Properties predicted by machine learning for materials that may not exist:

When a dilute Sc solute in niobium metal is calculated with ML-r2SCAN meta-GGA, the heat of solution ΔH_sol from the pure element is 0.6 eV.

We ran ML-r2SCAN+U on Cr3 Ga1 Mg2 Mo2 O12 [C2] (300 K) and found that its lattice thermal conductivity without isotope scattering is 17 W m-1 K-1.